Surrogate-model predictions

crystal	method	remark	result
hexagonal NiAs (10-10)/cubic PbS (110) stack	surrogate r2SCAN+rVV10	this method failed a lab check: work of separation	interface separation energy 0.66 J m⁻²
tetragonal TiGa3 (101)/orthorhombic Sr2PdO3 (001) stack	surrogate r2SCAN+rVV10	this method failed a lab check: work of separation	interface separation energy 0.95 J m⁻²
cubic AlAs (110)/cubic Rb2TeCl6 (110) stack	surrogate r2SCAN+rVV10	-	interface separation energy 0.76 J m⁻²
cubic MgAu (110)/hexagonal InGaO3 (10-12) stack	surrogate r2SCAN+rVV10	this method failed a lab check: work of separation	interface separation energy 1.81 J m⁻²
orthorhombic PtSi (101)/hexagonal NbSi2 (0001) stack	surrogate r2SCAN+rVV10	-	interface separation energy 3.42 J m⁻²
Al (001) on top of K-ended KMgF3 (001)	surrogate r2SCAN+rVV10	this method failed a lab check: a work of adhesion's change between two substrates	work of interfacial separation per unit area 0.25 J m⁻²
orthorhombic TlAgTe (101)/monoclinic As2Te3 (100) stack	surrogate r2SCAN+rVV10	-	interface separation energy 0.29 J m⁻²
R3m NiS(02-21) on Fm-3m Co2FeAl(110)	surrogate r2SCAN+rVV10	-	interface separation energy 2.75 J m⁻²
fluorite-type NiSi2 (110)/monoclinic ZnAs2 (100) stack	surrogate r2SCAN+rVV10	this method failed a lab check: work of separation	interface separation energy 0.9 J m⁻²
cubic Mo3Si (100)/cubic ZrC (100) stack	surrogate r2SCAN+rVV10	-	interface separation energy 3.76 J m⁻²
P63/mmc Tc(10-10) on P-3m1 HfTe2(0001)	surrogate r2SCAN+rVV10	-	interface separation energy 1.38 J m⁻²
bcc Na (110)/orthorhombic W2C (010) stack	surrogate r2SCAN+rVV10	-	interface separation energy 1.88 J m⁻²
P-31m Ta2N(0001) on C2/m Nb6C5(11-1)	surrogate r2SCAN+rVV10	-	interface separation energy 4.77 J m⁻²
Immm Sr2PdO3(001) on Pnma BaH2(001)	surrogate r2SCAN+rVV10	-	interface separation energy 0.78 J m⁻²
Cu3Au(111) on CaMoO4(001) (scheelite structure)	surrogate r2SCAN+rVV10	this method failed a lab check: a work of adhesion's change between two substrates	work of interfacial separation per unit area 0.51 J m⁻²
cubic Mo3Si (100)/α-AlAsO4 (10-12) stack	surrogate r2SCAN+rVV10	this method failed a lab check: work of separation	interface separation energy 2.78 J m⁻²